Estimates for ideal, clean interfaces

compound & method & work of separation [J/m²] \\
\hline
PrN(100) covered by BaTiF6(10-10) & ML-estimated r2SCAN+rVV10 & 0.69 \\